| formula | symmetry | method | cohesive energy (E_coh) [eV per atom] |
|---|---|---|---|
| LiRhF₄ | C2/c | ML-r2SCAN | 4.04 |
| Sn₆P₂S | C2/m | ML-r2SCAN | 3.34 |
| Ag₆Cd₃Sb₄Se₉S₃ | P1 | ML-r2SCAN | 2.79 |
| CaPaVO₆ | P1̄ | ML-r2SCAN | 6.62 |
| Sc₄CuPt₃ | R3̄m | ML-r2SCAN | 5.71 |
| TiTaAuN | P-3m1 | ML-r2SCAN | 6.18 |
| Cr₉Ni₇Sb₆ | P321 | ML-r2SCAN | 3.72 |
| YHfCu₆ | Pmm2 | ML-r2SCAN | 4.37 |